ML-DFT-r2SCAN predicts that Tl on Ga2AsSb(001) has an energy per unit interface area of 0.54 J/m².
ML-DFT-r2SCAN predicts that the β-Ga₂O₃(001)–RhAs interface has an energy per unit interface area of 1.62 J/m².
ML-DFT-r2SCAN predicts that the AlSb(001)–CaSi₂ interface has an energy per unit interface area of -0.15 J/m².
ML-DFT-r2SCAN predicts that the Ge(110)–ScH₂ interface has an energy per unit interface area of 0.65 J/m².
ML-DFT-r2SCAN predicts that YIr on BAs(001) has an energy per unit interface area of -0.10 J/m².
ML-DFT-r2SCAN predicts that the β-Ga₂O₃(001)–V₃Si interface has an energy per unit interface area of 0.16 J/m².
ML-DFT-r2SCAN predicts that the ZnO(0001)–TiFe₂ interface has an energy per unit interface area of -1.39 J/m².
ML-DFT-r2SCAN gives the Cd₂SeTe(001)–Fe₃Si interface an energy per unit interface area of 1.95 J/m².